# Properties predicted by machine learning for materials that may not exist

Crystal & Functional & Remark & Density ρ [g/cm^3] \\
\hline
amorphous Si43La29Zn16Ga12 oxide & ML-r2SCAN+rVV10 & a learned potential made the glass & 4.44 \\
amorphous Si60Sc34B6 oxide & ML-r2SCAN+rVV10 & a learned potential made the glass & 2.72 \\